All values below are estimates from a machine-learned model of what the named method would give, not calculations or measurements. Some random noise has been added.

Method: ML-estimated hybrid DFT (HSE06); property: pairing energy for neutral pair from neutral constituents (positive means attraction); structure: Mg_Si-Nᵢ in zinc-blende SiGe (ordered alloy phase); value: 1.3 eV.
The entry for a vacancy decorated with two Mg and one In on adjacent substitutional sites in diamond cubic Si (Fd-3m) records the ML-estimated hybrid DFT (HSE06) total binding energy (fully separated minus clustered, neutral charge states throughout) as about 5.48 eV.
Applied to the Nb–Na complex (Nb_{Si}–Na_{i}) in zinc blende SiGe (ordered alloy phase), ML-estimated hybrid DFT (HSE06) gives the pair binding energy (neutral pair from neutral constituents, positive means attraction) as 1.70 eV.
The predicted trapping energy (energy released when the neutral cluster binds one more neutral interstitial) for a dopant-vacancy complex of composition BV in Ge with interstitial Al attached, using ML-estimated hybrid DFT (HSE06), is 5.71 eV.
System: a substitutional Y dopant complexed with an interstitial Zr atom in germanium; functional: ML-estimated hybrid DFT (HSE06); E_bind for neutral pair from neutral constituents (positive if bound): 2.3 eV.
The ML-estimated hybrid DFT (HSE06) result for the pair binding energy for neutral pair from neutral constituents (positive if bound) of Zn on Ge's site next to interstitial Al in diamond-cubic Ge (Fd-3m) is about 2.2 eV.
The ML-estimated hybrid DFT (HSE06) data give the binding energy (positive if they attract) (between neutral defects) for interstitial Cr next to interstitial S in diamond cubic Si (Fd-3m) as 0.8 eV.
